Task: estimate the ML-r2SCAN+rVV10 result for NiPtS₂Cl₂ [P3̄m1].
Answer: bulk elastic modulus 38.6 GPa

Task: estimate the ML-r2SCAN with HSE06 band edges result for O replacing F in ZnPdF₆ [R3̄] (growth conditions most conducive to defect formation) (remark: further charges may be stable).
Answer: ΔHf (EF = E_VBM + Eg/2) 2.36 eV

Q: What does ML-r2SCAN+U give for SrCaMn(PO₄)₂ [Fd3̄m]?
A: The E_f is -2.94 eV per atom.

Q: What does ML-r2SCAN+U give for CsCeNb₂O₇ [Immm]?
A: The E_f is -3.14 eV per atom.

Task: estimate the ML-r2SCAN+rVV10 result for TeGeAlNbOx glass (Te:Ge:Al:Nb = 70:13:9:8) (remark: a learned potential made the glass).
Answer: formation energy -1.49 eV per atom

Task: estimate the ML-r²SCAN result for Si-La-O-N glass (cation ratio Si:La = 77:23, N/(N+O) = 0.24) (remark: a learned potential made the glass).
Answer: formation energy -2.60 eV per atom

Task: estimate the ML-r²SCAN result for amorphous SiO₂/HfO₂ with a mixed-oxide dipole layer (75% Yb, 25% Ce) (remark: a learned potential made the glass; this method failed a lab check; the HfO2 is largely crystalline).
Answer: Vth shift -0.298 V

Task: estimate the ML-r2SCAN+rVV10 result for Mg3Ga2P4 [C2] (temperature: 300).
Answer: average lattice thermal conductivity κL at 300 K without isotope scattering (Boltzmann transport equation, r2SCAN) 5.0 W/(m·K)